Li2Cd3Si3O4N4 in P2221 / ML-HSE / predicted Eg: 2.90 eV
LiCF3 in R3m / ML-HSE06 with spin-orbit coupling / predicted Eg: 8.21 eV
AgMgInSe3 in Cm / ML-DD-RSH-CAM with spin-orbit coupling / predicted Eg: 1.73 eV
CsCeSe2 in P21/m / ML-HSE / predicted Eg: 2.91 eV
C13H20O2 in Cc / ML-HSE / predicted Eg: 5.17 eV
In8H16C4O5 in R-3c / ML-DD-r2SCANH with spin-orbit coupling / predicted Eg: 3.02 eV
TbFe3O6 in Ia-3 / ML-HSE (remark: 4f levels left out) / predicted Eg: 3.22 eV
AgRuO2 in R-3m / ML-HSE / predicted Eg: 0.65 eV
Ca3HfBi9Pd3 in P63/mmc / ML-HSE / predicted Eg: 0.00 eV
OsSCl2 in Immm / ML-HSE / predicted Eg: 1.31 eV
Sc2Te7O14 in I4 / ML-HSE / predicted Eg: 2.25 eV
Li2GeSiS4 in Cm / ML-HSE / predicted Eg: 2.81 eV
Li3La3Ti6Bi2Te21 in P-1 / ML-HSE / predicted Eg: 0.81 eV
Ag8GaSe6 in Pmn21 / ML-HSE / predicted Eg: 0.00 eV
Na2LiNpBr6 in R3 / ML-HSE / predicted Eg: 3.82 eV
C30H22N2 in P-1 / ML-HSE / predicted Eg: 3.21 eV